Surrogate-model predictions

1. Fm-3m NbN(100) on P63/mmc Ti3SiC2(10-12): ML-r2SCAN+rVV10 W_sep 3.18 J m⁻²
2. Sr₃SiO₅(101) on a hexagonal CdSe(101̄0) substrate: ML-r2SCAN+rVV10 W_sep 0.87 J m⁻²
3. P42/mnm MnF2(100) on R-3c TeO3(0001): ML-r2SCAN+rVV10 W_sep 1.04 J m⁻²
4. Mo(111) on a CuS(0001) substrate: ML-r2SCAN+rVV10 W_sep 3.31 J m⁻²
5. Nb₅Te₄(100) on a Hf₃Ge₂(110) substrate: ML-r2SCAN+rVV10 W_sep 2.44 J m⁻²
6. AgAlSe₂(101) on a RuSb₂(110) substrate: ML-r2SCAN+rVV10 W_sep 0.61 J m⁻²
7. Ho₂O₂Se(011̄1) on a CaPtF₆(123̄2) substrate: ML-r2SCAN+rVV10 W_sep 0.93 J m⁻²
8. CoGe₂(111) on a Ni₃S₂(011̄2) substrate: ML-r2SCAN+rVV10 W_sep 2.38 J m⁻²
9. fcc Co(110) on a ferroelectric orthorhombic ZrO₂(100) substrate: ML-r2SCAN+rVV10 (remark: this method failed a lab check: work of separation) W_sep 1.59 J m⁻²
10. CuS(0001) on a Rh(100) substrate: ML-r2SCAN+rVV10 W_sep 2.92 J m⁻²
11. Y₂C(0001) on a Nb₃Te(111) substrate: ML-r2SCAN+rVV10 W_sep 2.3 J m⁻²
12. ZrTe₅(010) on a Pt₂Te₃(0001) substrate: ML-r2SCAN+rVV10 W_sep 0.26 J m⁻²
13. NiSb(0001) on a VNi₃(112) substrate: ML-r2SCAN+rVV10 W_sep 3.91 J m⁻²
14. C2/m CoGe(001) on Fm-3m LiF(100): ML-r2SCAN+rVV10 (remark: this method failed a lab check: work of separation) W_sep 0.8 J m⁻²
15. Hf₂Si(101) on a Ru₅Si₃(100) substrate: ML-r2SCAN+rVV10 W_sep 4.98 J m⁻²
16. Pd(001) on N-ended Ti3AlN(001) (antiperovskite structure): ML-r2SCAN+rVV10 (remark: this method has passed no lab check, and failed one on pairs that react) W_sep 4.08 J m⁻²